Estimated by a model fitted to DFT

{"compound": "As(0001) [R-3m]/LaPt2(111) [Fd-3m] junction", "method": "ML-predicted r2SCAN+rVV10", "work of separation [J/m2]": 1.7}
{"compound": "In(110) [I4/mmm]/SrSi6N8(100) [Imm2] junction", "method": "ML-predicted r2SCAN+rVV10", "remark": "this method failed a lab check: work of separation", "work of separation [J/m2]": 1.5}
{"compound": "V2AlC(0001) [P63/mmc]/ZnS(0001)A [P63mc] junction", "method": "ML-predicted r2SCAN+rVV10", "remark": "this method failed a lab check: work of separation", "work of separation [J/m2]": 2.1}
{"compound": "Ce(001) on W2B(101) (CuAl2 structure)", "method": "ML-predicted r2SCAN+rVV10", "remark": "this method has passed no lab check, and failed one on pairs that react", "work of separation [J/m2]": 3.9}
{"compound": "InGaSb2(112) [P-4m2] [zincblende (110)]/LiF(100) [Fm-3m] junction", "method": "ML-predicted r2SCAN+rVV10", "work of separation [J/m2]": 0.2}
{"compound": "R-3m Ca2AsI(0001) on I4/mmm Bi2O2Te(103)", "method": "ML-predicted r2SCAN+rVV10", "work of separation [J/m2]": 0.2}
{"compound": "WC(10-10) [P-6m2]/HfZrO4(110) [P-1] [baddeleyite (110)] junction", "method": "ML-predicted r2SCAN+rVV10", "remark": "this method failed a lab check: work of separation", "work of separation [J/m2]": 1.5}
{"compound": "HfMo2(100) [Fd-3m]/Bi(0001) [R-3m] junction", "method": "ML-predicted r2SCAN+rVV10", "work of separation [J/m2]": 2.3}